FeNiV₆ [I4/mmm], (116) surface / ML-r²SCAN / E_surf: 2.76 J/m2
MgTe₃Zn₂ [Cc] / ML-G0W0 with spin-orbit coupling / estimated band gap: 2.76 eV
amorphous Nb89P11 oxide / ML-r²SCAN (remark: a learned potential made the glass) / DC dielectric constant: 21.1
ZrNbIr [P4/nmm] / ML-r²SCAN / bulk modulus B_0: 193 GPa
BeTe₄Zn₃ [I-42m], Li on the Be site / ML-HSE (remark: further charges may be stable) / acceptor level (1-/0) above E_v: 0.06 eV
Ti on InAlAs₂(001) / ML-r²SCAN / interface energy E_int: -0.72 J/m2
LaZn₅ on GaAs(110) / ML-r2SCAN with HSE06 band edges (remark: this method failed a lab check) / n-type Schottky barrier: 0.51 eV
Hg₁₄O₁₆Si₃Te [P4₂mc] / ML-r2SCANh (remark: without LO-TO splitting) / ω_max(Γ): 997 1/cm
Mg2Mn3Zn4Se9 [Pm], (101) surface, from the bulk band edges / ML-r²SCAN / valence band maximum below the vacuum level: 5.95 eV
β-Al0.25In0.5Ga1.25O3/β-Al0.75Ga1.25O3 on β-Al1.25Ga0.75O3(010) / an ML model of a dielectric-dependent hybrid with spin–orbit coupling (remark: this method failed a lab check) / ΔE_c (β-Al₀.₇₅Ga₁.₂₅O₃ relative to β-Al₀.₂₅In₀.₅Ga₁.₂₅O₃): 1.26 eV
CaIr₂Y₂ [P4/mbm] / ML-r²SCAN / bulk modulus B_0: 90 GPa
Ga3In5O12 [Ia-3d] / ML-r2SCANh / high-frequency dielectric constant: 3.93
Al₂Ca₃O₆ [P2₁] / ML-r2SCANh / static dielectric constant: 11.3
amorphous Ni49Sr36Ge15 oxynitride with 43% N / ML-r2SCAN with HSE06's shift (remark: a learned potential made the glass; this method failed a lab check) / estimated optical band gap (Tauc): 2.92 eV
Si₃N₄(0001) (β-silicon nitride type) with a Cr(110) overlayer / ML-r2SCAN+rVV10 (remark: this method failed a lab check) / reversible work per unit area to separate the interface into two free surfaces: 3.03 J/m2
crystalline Ti₃AlN₄/a-ZrO₂, with 4.5 interfacial O atoms per nm² / ML-r²SCAN (remark: a learned potential made the glass; this method failed a lab check) / Φ_m,eff: 4.56 eV
monolayer HfS2 on Td-WTe2 / ML-r2SCAN+rVV10 with HSE06 band edges (remark: this method failed a lab check) / n-type Schottky barrier: 0.24 eV
Zn₀.₈₁₂₅Cd₀.₁₈₇₅Se/Al₀.₃₇₅Ga₀.₆₂₅As₀.₉₃₇₅Sb₀.₀₆₂₅ interface, (110) orientation, at the in-plane lattice constant of Ge / ML-HSE06 with spin–orbit coupling (remark: this method failed a lab check) / ΔE_c (Al₀.₃₇₅Ga₀.₆₂₅As₀.₉₃₇₅Sb₀.₀₆₂₅ relative to Zn₀.₈₁₂₅Cd₀.₁₈₇₅Se): 0.41 eV
a-B₂O₃–TiO₂–BaO (65.3 mol% B₂O₃, 23.1 mol% TiO₂, 11.6 mol% BaO) / ML-r2SCAN with HSE06's shift (remark: a learned potential made the glass; this method failed a lab check) / estimated optical band gap (Tauc): 4.67 eV
Cu(111) on InTaO4(010) (wolframite structure) / ML-r2SCAN+rVV10 with HSE06 band edges / n-type Schottky barrier: 1.98 eV
IrSn on 4H-SiC(0001) / ML-r²SCAN / interface energy E_int: 1.19 J/m2
P₃PtTe₄Y₈ [R-3m] / ML-r2SCAN+rVV10 / E_f: -1.70 eV atom⁻¹
BiNb/a-SiO₂ / ML-r²SCAN (remark: a learned potential made the glass) / ideal work of separation with unrelaxed surfaces: 0.04 J/m2
Al₂Cu₂GeInOPd [P-31m] / ML-r²SCAN / plasma frequency: 4.92 eV